Neural-network predictions for known or invented materials:

We ran ML-r2SCAN meta-GGA on Co at infinite dilution in face-centered cubic Ru and found that its impurity solution energy relative to its pure element is 0.5 eV.
When Au at infinite dilution in rhombohedral Te (R-3m, rhombohedral) is calculated with ML-r²SCAN+rVV10, the impurity solution energy relative to its pure element is 0.0 eV.